Estimates, from a fitted model

ML-estimated band gap [eV]
K0.0225Cu0.4275Ag0.5InTe2, 0.91
Cs2Cd5As4, 0.63
InP0.95Ge0.05, 1.37
Mg0.88Zn0.12O, 6.63
Ni0.7Zn0.3Al2O4, 4.24
YbSbS4, 1.49
Hg7.5Ru4Br5.7I0.3, 1.49
SnAs2 (Pbam), 0.62
Sn0.82In0.18Te, 0.21
Se0.15Ge2.85Bi3O10.5, 3.62
RbAs3Se2O12, 4.18
CsZr0.23W1.77O6, 3.43
F0.9I0.1Na, 7.98
Eu2NiOS6Sn2, 1.54
HBi3(BrO2)2, 2.88
K2Ba3(As2O7)2, 4.79
In0.41Ga0.59P, 2.03
Cs2Te0.8Sn0.2Br6, 2.21
Rb2Se0.25S0.75 (Fm-3m), 2.40
ScTaO4, 5.13
Na0.3Tl0.7YS2, 2.35
GaTlCl4, 4.77
Eu0.5Ba0.5CdGeS4, 2.47
NaAgMnS2 (P-3m1), 2.07